Rough figures, taken from calculations and perturbed at random.

At the approximate HSE06 level, the complex binding energy (neutral pair from neutral constituents, positive if bound) for C on a lattice site neighboring B on a lattice site (CGe–BGe) in diamond-cubic Ge (Fd-3m) is about -0.8 eV.
Our approximate HSE06 estimate of the complex binding energy (neutral pair from neutral constituents, positive if bound) for As on N's site next to Ca on Ga's site in wurtzite GaN (P63mc) (remark: As_N–Ca_Ga can rearrange into a lower defect) is about -0.21 eV.
Next is Ge on Al's site next to Y on Al's site in wurtzite AlN (P63mc), where approximate HSE06 puts the complex binding energy (neutral pair from neutral constituents, positive if bound) at about 0.52 eV.
Method: approximate HSE06; property: complex binding energy (neutral pair from neutral constituents, positive if bound); structure: Sr replacing Zr neighboring F replacing O (SrZr–FO) in baddeleyite (ZrO2) (remark: the host may rearrange around Sr_Zr(0)); value: 4.24 eV.
Approximate HSE06 puts the complex binding energy (neutral pair from neutral constituents, positive if bound) for O replacing P neighboring Be replacing In (OP–BeIn) in zincblende InP at about 1.99 eV.
Question: For H in an interstitial position neighboring P replacing Te (H_i–P_Te) in zincblende ZnTe, what is the complex binding energy (neutral pair from neutral constituents, positive if bound) in approximate HSE06? Answer: 3.20 eV.
We consider C on Ga's site next to interstitial H in wurtzite GaN (P63mc), for which the approximate HSE06 complex binding energy (neutral pair from neutral constituents, positive if bound) is 3.45 eV.
Within the approximate HSE06 approximation, the complex binding energy (neutral pair from neutral constituents, positive if bound) for Al on Ga's site next to interstitial Ga in wurtzite GaN (P63mc) (remark: the host may rearrange around Al_Ga–Ga_i(+1)) takes the value about 0.12 eV.
The approximate HSE06 complex binding energy (neutral pair from neutral constituents, positive if bound) for N replacing O neighboring Ge replacing Al (NO–GeAl) in corundum (Al2O3) is about 5.00 eV.
In the case of N replacing Se neighboring N replacing Se (NSe–NSe) in sphalerite ZnSe, the complex binding energy (neutral pair from neutral constituents, positive if bound) from approximate HSE06 is 0.1 eV.
The approximate HSE06 prediction for the complex binding energy (neutral pair from neutral constituents, positive if bound) of S replacing O neighboring Mg replacing Zn (SO–MgZn) in wurtzite ZnO (P63mc) is about -1.0 eV.
For Si replacing As neighboring C replacing As (SiAs–CAs) in zincblende GaAs (F-43m), approximate HSE06 gives the complex binding energy (neutral pair from neutral constituents, positive if bound) as about 0.23 eV.
Estimated complex binding energy (neutral pair from neutral constituents, positive if bound) for F in an interstitial position neighboring Si replacing Zr (F_i–Si_Zr) in monoclinic ZrO2 (remark: the host may rearrange around Si_Zr–F_i(0); Si_Zr–F_i can rearrange into a lower defect; the host may rearrange around F_i(0); F_i can rearrange into a lower defect) (approximate HSE06): 0.4 eV.
We consider H in an interstitial position neighboring F replacing O (H_i–F_O) in B4 ZnO, for which the approximate HSE06 complex binding energy (neutral pair from neutral constituents, positive if bound) is about 0.0 eV.
Property: complex binding energy (neutral pair from neutral constituents, positive if bound); system: a Si-vacancy complex (VC–SiC) in diamond (C); approximate HSE06 value: 4.8 eV.
For the complex binding energy (neutral pair from neutral constituents, positive if bound) for Mg replacing Si neighboring B replacing Si (MgSi–BSi) in beta-Si3N4, the approximate HSE06 value is about 0.90 eV.
Property: complex binding energy (neutral pair from neutral constituents, positive if bound); system: Ge on a lattice site neighboring As on a lattice site (GeC–AsC) in cubic diamond (C); approximate HSE06 value: about -2.07 eV.
For S replacing N neighboring Ga replacing Al (SN–GaAl) in wurtzite AlN, the complex binding energy (neutral pair from neutral constituents, positive if bound) at the approximate HSE06 level of theory is about 0.6 eV.
